These calculated values have been blurred a little, so none is exact

Calculations on the Ca_Hf substitutional defect directly beside one C atom in place of a host O atom in monoclinic HfO2 with approximate HSE06 yield a binding energy (positive if they attract) (C_O(+2) + Ca_Hf(-2) → C_O–Ca_Hf(0)) of 1.6 eV.